UWO6 (P21/c) by ML-r2SCAN+U → electron band mass 11 m_0
CsLiEu2O4 (Cmcm), (010) surface by ML-r²SCAN → E_surf 0.4 J m-2
glassy Ti23.7La5.8Hf4.8O65.7 by ML-r2SCAN+rVV10 (remark: a learned potential made the glass) → mass density ρm 5.3 g/cc
triclinic K4GeSiSe6 (P1, triclinic), Se vacancy by ML-r2SCAN with HSE06 band edges (remark: further charges may be stable) → E(0/+) - E_VBM 0.7 eV
β-AlGaO3/β-Al0.25In0.5Ga1.25O3 grown on β-Al0.5Ga1.5O3(010) by an ML model of a dielectric-dependent hybrid with spin–orbit coupling (remark: this method failed a lab check) → valence-band edge of β-AlGaO3 above that of β-Al0.25In0.5Ga1.25O3 -0.2 eV
monoclinic InCaPt intermetallic (P21/c, monoclinic) by ML-r²SCAN → predicted energy gap 0.0 eV
Hg3ZnTe4 (I-42m) by ML-r²SCAN → formation energy -0.3 eV/atom
RaBaWO5 (C2/m) by ML-G0W0 with spin-orbit coupling → predicted energy gap 4.6 eV
scandium(0001)/Al-terminated γ-LiAlO2-type lithium aluminate (101) interface by ML-r2SCAN+rVV10 with HSE06 band edges → Schottky barrier height for electrons 2.0 eV
gallium(II) sulfide (0001)/lithium chloride (100) interface by ML-r2SCAN+rVV10 (remark: this method failed a lab check) → interface separation energy 0.2 J m-2
two-layer CuC2NH2Br by ML-r2SCAN+rVV10 (remark: this method failed a lab check) → separation work 0.27 J m-2
β-AlGaO3/β-(InxGa1−x)2O3 (x = 0.25) grown on β-Al0.75Ga1.25O3(001) by an ML model of a dielectric-dependent hybrid with spin–orbit coupling (remark: this method failed a lab check) → conduction-band edge of β-In0.5Ga1.5O3 above that of β-AlGaO3 -1.4 eV
triclinic C10Ba10Cl2N2OS (P-1, triclinic) by ML-HSE06 → predicted energy gap 2.2 eV
I4/mcm Mo2B(001) on Cmc21 Si2N2O(110) by ML-r2SCAN+rVV10 with HSE06 band edges (remark: this method failed a lab check) → Schottky barrier height for electrons 3.4 eV
crystalline Ta3WN4/a-SiO2 by ML-r²SCAN (remark: a learned potential made the glass) → unrelaxed work of separation 0.5 J m-2
ZnTaPO7 (Cc) by ML-r2SCAN+rVV10 → formation energy -2.3 eV/atom
monoclinic K3Mg2F7 (potassium magnesium fluoride) (C2, monoclinic), at T = 300 K by ML-r2SCAN+U → κL (isotopically pure) 2.3 W m-1 K-1
trigonal Sc6Sn2N (scandium tin nitride) (P-3m1, trigonal), (10-10) slab by ML-r²SCAN → vacuum work function 3.8 eV
triclinic C10H8Br2Cl2O2Pb (P-1, triclinic) by ML-r2SCAN+rVV10 → effective mass of holes 4 m_0
strontium zirconate/LaxBi1−xScO3 (x = 0.5) grown on SrSnO3(001) by an ML model of a dielectric-dependent hybrid with spin–orbit coupling (remark: this method failed a lab check) → valence-band edge of SrZrO3 above that of La0.5Bi0.5ScO3 -1.2 eV
rhombohedral SrCa2Mg9 intermetallic (R-3m, rhombohedral) by ML-r²SCAN → plasma energy ħω_p 4.4 eV
β-Al1.25In0.25Ga0.5O3/β-(InxGa1−x)2O3 (x = 0.125) grown on β-Al1.5Ga0.5O3(−201) by an ML model of a dielectric-dependent hybrid with spin–orbit coupling (remark: this method failed a lab check) → valence-band edge of β-Al1.25In0.25Ga0.5O3 above that of β-In0.25Ga1.75O3 -0.3 eV
amorphous Si51P24La18Ca7 oxide by ML-r2SCAN with HSE06's shift (remark: a learned potential made the glass; this method failed a lab check) → predicted Eg (Tauc) 6.8 eV
hexagonal Ge5P12W3Se11 (P-6m2, hexagonal) by ML-r2SCAN+rVV10 (remark: without LO-TO splitting) → highest Γ-point phonon frequency 498 cm^-1
tetragonal Ca3HfPt4 intermetallic (P4/mmm, tetragonal) by ML-r²SCAN → formation energy -1.0 eV/atom
CaDy2Se4 (Pnma), (001) surface by ML-RPBE → CH3 adsorption energy (RPBE) 1.6 eV
Pd2B on Si(111) by ML-r²SCAN → interface energy E_int -0.1 J m-2
orthorhombic Hf9Sc6In2Mo2S3O42 (Cmm2, orthorhombic), temperature: 300 by ML-r²SCAN → r2SCAN-BTE orientationally averaged lattice thermal conductivity at 300 K in the isotopically pure limit 3 W m-1 K-1
tetragonal O10H6Br4Cl2CoN2 (P-4b2, tetragonal) by ML-HSE06 → predicted energy gap 3.9 eV
Ba2LaSbO6 (Fm-3m) by ML-r²SCAN → electron band mass 0.5 m_0
CuAu(101)/monoclinic tungsten trioxide-type tungsten trioxide (−101) interface by ML-r2SCAN+rVV10 with HSE06 band edges → Schottky barrier height for electrons 0.1 eV
Fm-3m Au(111) on Fm-3m CaSe(100) by ML-r2SCAN+rVV10 with HSE06 band edges (remark: this method failed a lab check) → Schottky barrier height for electrons 1.4 eV